The following values are all machine-learning estimates of the named functional's results, rather than calculations or measurements. Some random noise has been added.

Based on estimated r2SCAN, the segregation energy (dopant energy at the best interface site minus that inside the semiconductor) for an interface between ZrSi2 and Si(110) containing one Ni atom in an interstitial position (remark: an idealized interface) is estimated at -2.1 eV.
With estimated r2SCAN, the bulk-to-interface segregation energy for the PtIn2/Si(111) interface with substitutional Al (remark: an idealized interface) is -1.8 eV.
Next is one S atom in place of a host Ge atom at the interface between HfW2 and Ge(001) (remark: an idealized interface), where estimated r2SCAN puts the best-site segregation energy (interface minus semiconductor interior) at -2.9 eV.
We consider C at a site normally held by Ge where TiSi (FeB type) meets Ge(111) (remark: an idealized interface), for which the estimated r2SCAN segregation energy (negative when the best interface site is more stable than a site inside the semiconductor) is -0.9 eV.
Checked the estimated r2SCAN dopant segregation energy for substitutional Zn on the Ge site at the interface between Ru2Si and Ge(110) (remark: an idealized interface) and got -0.9 eV.
With the estimated r2SCAN functional, the segregation energy for S at a site normally held by Si placed at the HfGe2-on-Si(110) interface (remark: an idealized interface) works out to -2.67 eV.
For the best-site segregation energy (interface minus semiconductor interior) of Te at a site normally held by Si at the HfGa3 (relaxed from COD 1522705)/Si(110) interface (remark: an idealized interface), estimated r2SCAN yields about -2.06 eV.
The estimated r2SCAN functional places the segregation energy (best interface site versus semiconductor bulk, negative values favour pile-up) for the Ru_i defect at the interface of Ge(111) with an overlayer of Y (remark: an idealized interface) at -2.10 eV.
Estimated bulk-to-interface transfer energy (dopant energy at the best interface site minus that in the semiconductor) for interstitial Pt sitting between the Sn film and the SiGe(001) surface (remark: an idealized interface) (estimated r2SCAN): -1.5 eV.
If estimated r2SCAN is used for an extra Zn atom between lattice sites at the interface of Au on SiGe(001) (remark: an idealized interface), the resulting best-site segregation energy is -2.5 eV.
Turning to a single C interstitial at the Si(110) face beneath a layer of SrSi (remark: an idealized interface), the estimated r2SCAN segregation energy (best interface site versus semiconductor bulk, negative values favour pile-up) amounts to -2.5 eV.
Our estimated r2SCAN estimate of the interfacial segregation energy for the Li interstitial at the buried interface of amorphous Ga2O3-covered Ge(001) (remark: an idealized interface; a learned potential made the glass) is about -3.3 eV.
Going by estimated r2SCAN, the interface segregation energy for one Cu atom in an interstitial position where La3Se4 (relaxed from COD 1537932) meets Ge(001) (remark: an idealized interface) should be -1.2 eV.
What does estimated r2SCAN give for the segregation energy (dopant energy at the best interface site minus that inside the semiconductor) of the Cr3Si/SiGe(001) interface with interstitial Ru (remark: an idealized interface)? -3.14 eV.
